Neural-network predictions for real and hypothetical materials (not calculations).

Crystal  Functional  Remark  Electron injection barrier [eV]
Pm-3m YAg(100) on P4/nmm SnO(001)  ML-r²SCAN+rVV10 with HSE06 band edges  this method failed a lab check  -0.1
Fd-3m LuIr2(111) on R-3m RbTbSe2(0001)  ML-r²SCAN+rVV10 with HSE06 band edges  this method failed a lab check; 4f levels left out  2.4
film of trinickel diselenide (10-11) on zinc chloride (110)  ML-r²SCAN+rVV10 with HSE06 band edges  this method failed a lab check  2.2
I4/mmm MoSi2(001) on F-43m AlAs(111)A  ML-r²SCAN+rVV10 with HSE06 band edges  this method failed a lab check  1.0
Pmmn CuTe(001) on C2/m Lu2Si2O7(110)  ML-r²SCAN+rVV10 with HSE06 band edges  this method failed a lab check  3.5
Pnma IrGe(001) on Fm-3m CaF2(111)  ML-r²SCAN+rVV10 with HSE06 band edges  this method failed a lab check  3.6
film of nickel arsenide (10-10) on Sb2Te2Se(0001)  ML-r²SCAN+rVV10 with HSE06 band edges  this method failed a lab check  0.0
film of FeCo(110) on scandium(III) telluride (001)  ML-r²SCAN+rVV10 with HSE06 band edges  this method failed a lab check  0.1
film of nickel(100) on boron subarsenide (10-11)  ML-r²SCAN+rVV10 with HSE06 band edges  this method failed a lab check  1.6
P63/mmc Mg(10-11) on P4/nmm SnO(001)  ML-r²SCAN+rVV10 with HSE06 band edges  this method failed a lab check  -0.2
film of chromium aluminum carbide (0001) on aluminum nitride (10-10)  ML-r²SCAN+rVV10 with HSE06 band edges  this method failed a lab check  2.8
film of LaRh(010) on disilicon dinitride oxide (100)  ML-r²SCAN+rVV10 with HSE06 band edges  this method failed a lab check  3.3